{"formula": "Na2SnBr3F", "sg": "Cc", "xc": "ML-r2SCAN", "bulk modulus B_0 [GPa]": 14.5}
{"formula": "Y2PtO4", "sg": "Cmce", "case": "(311) facet", "xc": "ML-r2SCAN", "surface energy σ [J m-2]": 1.35}
{"formula": "SrPd5(0001)/InS(010) contact", "xc": "ML-r2SCAN+rVV10 with HSE06 band edges", "remark": "this method failed a lab check", "electron injection barrier [eV]": 0.92}
{"formula": "Be2Ga5Si2BAs10", "sg": "I-4", "case": "(110) facet, from the bulk band edges", "xc": "ML-r2SCAN", "ionization potential (IP) [eV]": 5.21}